Wherever a method is named below, the value is a machine-learned estimate of what it would give, not a calculation or measurement. Some random noise has been added.

For interstitial Pt in the first coordination shell of Te at a site normally held by As in InGaAs2 (P-4m2), the ML-estimated HSE06 binding energy (neutral pair relative to its separate neutral parts, positive if bound) is about 0.20 eV.
Property: work of separation (relaxed, with the impurity staying on whichever surface gives the lower energy); system: NiAl(110) on ReB2(10-10) (rhenium diboride structure) with an amount of N equivalent to 0.19 ML trapped beneath the film (remark: this method has passed no lab check, and failed one on pairs that react); ML-estimated r2SCAN+rVV10 value: 3.9 J/m².
In the case of a single Ti interstitial added to a complex of one vacancy and three As on adjoining lattice sites in Si (Fd-3m), the sequential binding energy (energy with which the preformed neutral cluster holds one further neutral interstitial) from ML-estimated HSE06 is 2.0 eV.
With exchange and correlation described by ML-estimated r2SCAN, the segregation energy per dopant atom for the Cu interstitial at the plane of contact between Nb3Ge (A15) and Si(111) (remark: an idealized interface) is about -1.6 eV.
